(001)-oriented Na16Mg8Al16Se39 surface in P1
functional: ML-r2SCAN+rVV10
γ_surf: 0.53 J/m^2

(0001)-oriented Sr2AuTe surface in R-3m
functional: ML-r2SCAN+rVV10
γ_surf: 0.63 J/m^2

(011)-oriented ScZr2Al3 surface in Imma
functional: ML-DFT (r2SCAN)
γ_surf: 1.70 J/m^2

(100)-oriented Sr4Ca2InAg7Au5 surface in Pnma
functional: ML-DFT (r2SCAN)
γ_surf: 0.73 J/m^2

(010)-oriented NaTl2BO3 surface in Pnma
functional: ML-DFT (r2SCAN)
γ_surf: 0.20 J/m^2

(001)-oriented Mg5ZnSn surface in P4/mmm
functional: ML-DFT-PBEsol
γ_surf: 0.70 J/m^2

(110)-oriented Zr4CuN2 surface in Cmcm
functional: ML-DFT (r2SCAN)
γ_surf: 2.11 J/m^2

(100)-oriented AuZn2Bi surface in P2_1/m
functional: ML-r2SCAN+rVV10
γ_surf: 0.61 J/m^2